Machine-learning estimates, not calculations

L12 ThRh3(110) with a hexagonal Ru(0001) overlayer by ML-estimated r²SCAN+rVV10 -> work of separation 4.4 J/m²